Surrogate-model predictions:

1. monolayer InSe on TiTe2: ML-r²SCAN+rVV10 unrelaxed work of adhesion 0.25 J m⁻²
2. monolayer GaTe on Ru(11-20): ML-r²SCAN+rVV10 unrelaxed work of adhesion 2.28 J m⁻²
3. Mg(10-10)/ML MoSSe (S side down): ML-r²SCAN+rVV10 unrelaxed work of adhesion 0.71 J m⁻²
4. NbSe$_{2}$/ML GaTe: ML-r²SCAN+rVV10 unrelaxed work of adhesion 0.26 J m⁻²
5. Zn(0001)/ML PtS$_{2}$: ML-r²SCAN+rVV10 unrelaxed work of adhesion 0.58 J m⁻²
6. TiTe$_{2}$/ML MoSe$_{2}$: ML-r²SCAN+rVV10 unrelaxed work of adhesion 0.28 J m⁻²
7. Pd(111)/ML PtSe$_{2}$: ML-r²SCAN+rVV10 unrelaxed work of adhesion 1.69 J m⁻²
8. Tl(10-10)/ML MoSSe (Se side down): ML-r²SCAN+rVV10 unrelaxed work of adhesion 0.41 J m⁻²
9. Cu(110)/ML HfSe$_{2}$: ML-r²SCAN+rVV10 unrelaxed work of adhesion 1.00 J m⁻²
10. TiN(100)/ML WS$_{2}$: ML-r²SCAN+rVV10 unrelaxed work of adhesion 0.66 J m⁻²
11. Sn(100)/ML ZrS$_{3}$: ML-r²SCAN+rVV10 unrelaxed work of adhesion 0.36 J m⁻²
12. monolayer MoSi2N4 on Pb(100): ML-r²SCAN+rVV10 unrelaxed work of adhesion 0.28 J m⁻²